ML-r2SCAN+rVV10 predicts that hexagonal CaP2N4 (No. 182) has a predicted E_g of 4.01 eV.

ML-DFT (r2SCAN) gives NaSmUO5 (P-1) a G of 38.9 GPa.